Values estimated by a neural network.

[ML-r2SCAN] Ba4Dy11S22 (C2/m): glass limit of κ_lat = 0.550 W/(m K)